Estimated by a model fitted to DFT

compound & case & method & remark & result \\
\hline
4H-SiC & B_C-Bi_Si pair & ML-estimated HSE06 & shallow levels aren't counted & charge transition level (0/-2) below the conduction band minimum 0.07 eV \\
baddeleyite (ZrO2) & single Y atom replacing Zr adjacent to Mo occupying one Zr site & ML-predicted HSE06 & - & defect-pair binding energy for Mo_Zr(0) + Y_Zr(-1) → Mo_Zr–Y_Zr(-1) 0.09 eV \\